# Surrogate-model predictions

Task: estimate the ML-DFT (r2SCAN) result for the Ta₄In₂C(111) surface (space group Fd-3m, No. 227).
Answer: r2SCAN-calculated hydrogen adsorption energy ΔE_H -1.2 eV